Values estimated by a neural network for possibly hypothetical materials

Q: What does ML-DFT (r2SCAN) give for Ir2HfBi [Pnma]?
A: The plasma energy ħω_p (r2SCAN) is 2.81 eV.

Q: What does ML-r²SCAN+rVV10, from the Fermi surface give for Y5Te3 [P63/mcm]?
A: The mean plasma energy ħω_p is 2.48 eV.

Task: estimate the ML-DFT (r2SCAN) result for orthorhombic Al9Ti [Cmmm, #65].
Answer: plasma energy ħω_p 4.75 eV

Q: What does ML-DFT (r2SCAN) give for Ca6Mg3Fe3CoAu9 [P3m1]?
A: The plasma energy ħω_p is 2.70 eV.

Task: estimate the ML-DFT (r2SCAN) result for monoclinic Al6AsRu2Sr5V [C2/m, #12].
Answer: plasma energy ħω_p 2.00 eV

Task: estimate the ML-DFT (r2SCAN) result for HfZr8Ta7Sb8 [I4/mmm].
Answer: plasma energy ħω_p 3.30 eV

Q: What does ML-DFT (r2SCAN) give for Sc4MnAl [C2/c]?
A: The plasma energy ħω_p is 1.67 eV.

Task: estimate the ML-DFT (r2SCAN) result for monoclinic AsBiPd [P21/c, #14].
Answer: plasma energy ħω_p 3.27 eV

Q: What does ML-DFT (r2SCAN) give for monoclinic Mo3Si4U2 [P21/c, #14]?
A: The plasma energy ħω_p is 1.84 eV.

Task: estimate the ML-r²SCAN, from the Fermi surface result for hexagonal Bi12MoSc16W [P-62m, #189].
Answer: mean plasma energy ħω_p 1.47 eV

Q: What does ML-DFT (r2SCAN) give for tetragonal Au9HfSn2 [P4/mmm, #123]?
A: The plasma energy ħω_p is 4.56 eV.

Task: estimate the ML-DFT (r2SCAN) result for orthorhombic AsCoY4 [Pnma, #62].
Answer: plasma energy ħω_p 1.30 eV

Task: estimate the ML-DFT (r2SCAN) result for hexagonal AlNbRh [P-62m, #189].
Answer: plasma energy ħω_p 3.06 eV

Task: estimate the ML-DFT (r2SCAN) result for Mn2RhIr [I4/mmm].
Answer: plasma energy ħω_p 4.36 eV

Q: What does ML-DFT (r2SCAN) give for tetragonal Mg2Pd5W [P4/mmm, #123]?
A: The plasma energy ħω_p is 4.34 eV.

Q: What does ML-r²SCAN, from the Fermi surface give for monoclinic AlB2Fe2 [P2/c, #13]?
A: The mean plasma energy ħω_p is 2.21 eV.

Q: What does ML-DFT (r2SCAN) give for tetragonal Al2GaIrMg [I4mm, #107]?
A: The plasma energy ħω_p is 5.49 eV.

Task: estimate the ML-DFT (r2SCAN) result for tetragonal Ni4Sn2Y [I4/mcm, #140].
Answer: plasma energy ħω_p 3.46 eV

Q: What does ML-r²SCAN, from the Fermi surface give for cubic AuBaGe [P213, #198]?
A: The mean plasma energy ħω_p is 1.78 eV.

Task: estimate the ML-DFT (r2SCAN) result for orthorhombic CO2Ti2 [Cmmm, #65].
Answer: plasma energy ħω_p 2.98 eV

Q: What does ML-DFT (r2SCAN) give for trigonal Al2La2Mg3Ni2Pt2 [P-3m1, #164]?
A: The plasma energy ħω_p is 4.02 eV.

Q: What does ML-DFT (r2SCAN) give for La2PdPtZn [P21/m]?
A: The plasma energy ħω_p is 2.98 eV.

Q: What does ML-DFT (r2SCAN) give for orthorhombic Ga4LaMg2 [Immm, #71]?
A: The plasma energy ħω_p is 4.07 eV.

Task: estimate the ML-r²SCAN+rVV10, from the Fermi surface result for hexagonal GaMgPt [P-62m, #189].
Answer: mean plasma energy ħω_p 5.33 eV

Task: estimate the ML-DFT (r2SCAN) result for Sc5Al7Zn2Pd5 [C2/m].
Answer: plasma energy ħω_p 3.41 eV

Q: What does ML-DFT (r2SCAN) give for monoclinic CCo2Ge2LaY [Cm, #8]?
A: The plasma energy ħω_p is 2.62 eV.

Q: What does ML-r²SCAN+U give for Ag4NiF7 [Cmmm]?
A: The plasma energy ħω_p is 1.14 eV.

Q: What does ML-r²SCAN+rVV10 give for orthorhombic NbS8TaW2 [Pmm2, #25]?
A: The plasma energy ħω_p is 1.79 eV.

Task: estimate the ML-DFT (r2SCAN) result for orthorhombic Au4Fe3Te [Pmma, #51].
Answer: plasma energy ħω_p 3.71 eV

Q: What does ML-DFT (r2SCAN) give for cubic Fe3Rh4Sn [Im-3m, #229]?
A: The plasma energy ħω_p is 4.22 eV.

Q: What does ML-DFT (r2SCAN) give for monoclinic Al3PtRh [C2/m, #12]?
A: The plasma energy ħω_p is 4.71 eV.

Task: estimate the ML-DFT (r2SCAN) result for tetragonal FeSe2 [I-42d, #122].
Answer: plasma energy ħω_p 1.49 eV